Estimated by a model fitted to DFT

Nb3B4(101)/SrTe(100)
functional: ML-predicted r2SCAN+rVV10
remark: this method failed a lab check: work of separation
interface separation energy: 1.2 J/m^2

Fd-3m LaPt2(111) on P3121 GaPO4(0001)
functional: ML-predicted r2SCAN+rVV10
remark: this method failed a lab check: work of separation
interface separation energy: 3.5 J/m^2

BaAl2O4(0001)/AlN(10-10)
functional: ML-predicted r2SCAN+rVV10
interface separation energy: 2.8 J/m^2

fcc Co(100)/BaCu2O2(112)
functional: ML-predicted r2SCAN+rVV10
remark: this method failed a lab check: work of separation
interface separation energy: 1.9 J/m^2

P63/mmc Mg(0001) on Pm-3m SmRh(111)
functional: ML-predicted r2SCAN+rVV10
interface separation energy: 2.2 J/m^2

P63/mmc AlTi4N3(0001) on Pbam Ru5Si3(100)
functional: ML-predicted r2SCAN+rVV10
interface separation energy: 5.4 J/m^2

R-3m Bi3Se4(0001) on I4/mmm Gd2BiO2(001)
functional: ML-predicted r2SCAN+rVV10
interface separation energy: 2.1 J/m^2

V(110)/Tl(0001)
functional: ML-predicted r2SCAN+rVV10
interface separation energy: 2.1 J/m^2

RuO2(110)/Mo(110)
functional: ML-predicted r2SCAN+rVV10
interface separation energy: 3.9 J/m^2

Al(100)/TaRu(101)
functional: ML-predicted r2SCAN+rVV10
interface separation energy: 3.5 J/m^2

TaMoN(001)/ZrSi(001)
functional: ML-predicted r2SCAN+rVV10
interface separation energy: 1.8 J/m^2

WC(10-10)/VB(010)
functional: ML-predicted r2SCAN+rVV10
interface separation energy: 6.7 J/m^2

In4Se3(100)/Bi2OS2(001)
functional: ML-predicted r2SCAN+rVV10
interface separation energy: 0.5 J/m^2

La(111) on YSi(111) (CrB structure)
functional: ML-predicted r2SCAN+rVV10
remark: this method has passed no lab check, and failed one on pairs that react
work of interfacial separation per unit area: 2 J/m^2

WSi2(001)/β-MoTe2(001)
functional: ML-predicted r2SCAN+rVV10
interface separation energy: 0.8 J/m^2

P63mc CdS(10-10) on R-3m BaGeF6(11-20)
functional: ML-predicted r2SCAN+rVV10
interface separation energy: 0.3 J/m^2

Sr(001) on N-ended TaN(11−21) (ε-TaN structure)
functional: ML-predicted r2SCAN+rVV10
remark: this method has passed no lab check, and failed one on pairs that react
work of interfacial separation per unit area: 2.2 J/m^2

ThSe(100)/Ag2BaS2(10-11)
functional: ML-predicted r2SCAN+rVV10
remark: this method failed a lab check: work of separation
interface separation energy: 0.9 J/m^2

ErSb(100)/CsGeI3(11-20)
functional: ML-predicted r2SCAN+rVV10
remark: this method failed a lab check: work of separation
interface separation energy: 0.4 J/m^2

Ti2N(110)/Al5C3N(0001)
functional: ML-predicted r2SCAN+rVV10
remark: this method failed a lab check: work of separation
interface separation energy: 2.6 J/m^2

Cmcm Pd3Te2(021) on Cmc21 MoP2(010)
functional: ML-predicted r2SCAN+rVV10
interface separation energy: 1.7 J/m^2

Sc3InN(110)/HfSiO4(101)
functional: ML-predicted r2SCAN+rVV10
remark: this method failed a lab check: work of separation
interface separation energy: 2.4 J/m^2

Si(111)/PrBr3(10-10)
functional: ML-predicted r2SCAN+rVV10
interface separation energy: 0.5 J/m^2

P6/mmm ScB2(11-20) on Im-3m Fe(110)
functional: ML-predicted r2SCAN+rVV10
interface separation energy: 4 J/m^2

I4/mcm V5Si3(110) on Fddd InOF(011)
functional: ML-predicted r2SCAN+rVV10
remark: this method failed a lab check: work of separation
interface separation energy: 2.6 J/m^2

Fm-3m PbF2(111) on P63/mmc MoTe2(0001)
functional: ML-predicted r2SCAN+rVV10
interface separation energy: 0.3 J/m^2

ScAl3(100)/Ba3SnO(100)
functional: ML-predicted r2SCAN+rVV10
interface separation energy: 1.4 J/m^2

Ni5Ge3(100)/YPtSb(100)
functional: ML-predicted r2SCAN+rVV10
remark: this method failed a lab check: work of separation
interface separation energy: 2.6 J/m^2

Y2C(0001)/NbBO4(100)
functional: ML-predicted r2SCAN+rVV10
remark: this method failed a lab check: work of separation
interface separation energy: 3.1 J/m^2

Mo5Ge3(101)/Ge2ON2(100)
functional: ML-predicted r2SCAN+rVV10
remark: this method failed a lab check: work of separation
interface separation energy: 3 J/m^2

Be(0001) on OsO2(110) (rutile structure)
functional: ML-predicted r2SCAN+rVV10
remark: this method has passed no lab check, and failed one on pairs that react
work of interfacial separation per unit area: 3.2 J/m^2

TiO2(100) (P42/mnm)/Ba2PbO4(110)
functional: ML-predicted r2SCAN+rVV10
interface separation energy: 1.2 J/m^2